Surrogate-model predictions

## Pmmn Cu3Al(001) on P4/mmm TiAlN2(110) [rock salt (100)]
surrogate r²SCAN+rVV10 results
work of separation: 1.66 J/m^2

## Sb₂Te₃(0001) with a NiTe₂(0001) overlayer
surrogate r²SCAN+rVV10 results
remark: this method failed a lab check: work of separation
work of separation: 0.31 J/m^2

## P4/mbm Mo3B2(201) on Fdd2 Sr3P4(100)
surrogate r²SCAN+rVV10 results
remark: this method failed a lab check: work of separation
work of separation: 2.34 J/m^2

## Nb(110) on NbC(001)
surrogate r²SCAN+rVV10 results
remark: this method has passed no lab check, and failed one on pairs that react
work of separation: 3.65 J/m^2

## CoPt(001) with a Cr₃C(010) overlayer
surrogate r²SCAN+rVV10 results
work of separation: 5.84 J/m^2

## Ru₅Si₃(010) with a TiSb₂(101) overlayer
surrogate r²SCAN+rVV10 results
work of separation: 2.85 J/m^2

## KLaO₂(10-14) with an Ag(100) overlayer
surrogate r²SCAN+rVV10 results
remark: this method failed a lab check: work of separation
work of separation: 0.6 J/m^2

## Al(111) on MgO(110)
surrogate r²SCAN+rVV10 results
remark: this method failed a lab check: a work of adhesion's change between two substrates
work of separation: 1.89 J/m^2

## Ti₅Al₂C₃(0001) with a ScTe(10-10) overlayer
surrogate r²SCAN+rVV10 results
work of separation: 1.7 J/m^2

## AuZn(111) with a PdAs₂(111) overlayer
surrogate r²SCAN+rVV10 results
work of separation: 2.05 J/m^2

## AlAs(110) with a CuS₂(110) overlayer
surrogate r²SCAN+rVV10 results
remark: this method failed a lab check: work of separation
work of separation: 1.19 J/m^2

## P42/mnm MoO2(100) on P21/c Pb2O3(100)
surrogate r²SCAN+rVV10 results
remark: this method failed a lab check: work of separation
work of separation: 0.41 J/m^2

## I4/mcm Ta2B(101) on I4/m Nb5Te4(110)
surrogate r²SCAN+rVV10 results
work of separation: 2.23 J/m^2

## Pnma PtSi(011) on P-3m1 Sb2Te(0001)
surrogate r²SCAN+rVV10 results
work of separation: 0.83 J/m^2

## Cmcm LaRh(010) on I4/mcm Hf2Si(001)
surrogate r²SCAN+rVV10 results
work of separation: 2.9 J/m^2

## RbN₃(100) with a Nb₃Sn(111) overlayer
surrogate r²SCAN+rVV10 results
remark: this method failed a lab check: work of separation
work of separation: 1.07 J/m^2